| Crystal | Symmetry | Method | Remark | Result |
|---|---|---|---|---|
| Al2PtPd4 | P63/mmc | ML-r2SCAN+D4 | - | G-modulus 59 GPa |
| BaCuSb (11-20) surface | P-6m2 | ML-r2SCAN meta-GGA | - | specific surface energy 0.7 J/m^2 |
| ZrBr2 (11-21) surface | P63/mmc | ML-r2SCAN+rVV10 | - | specific surface energy 0.6 J/m^2 |
| amorphous Zn57Ge22Mo21 oxide | - | ML-r2SCAN meta-GGA | a learned potential made the glass | static dielectric constant 12 |